Learned estimates of DFT results for possibly hypothetical materials (not simulated directly)

CaNi6Al8 (R-3) by ML-DFT (r2SCAN) -> intraband plasma frequency 4.37 eV